Rough figures, taken from calculations and perturbed at random

## monoclinic HfO2 in P21/c, Ba substituting for Hf next to W at a Hf site
approximate HSE06 results
remark: the host may rearrange around Ba_Hf–W_Hf(+3); the host may rearrange around Ba_Hf(+1); a lower state of Ba_Hf(+1) may be missing
binding energy (positive if they attract) (Ba_Hf(+1) + W_Hf(+2) → Ba_Hf–W_Hf(+3)): -0.29 eV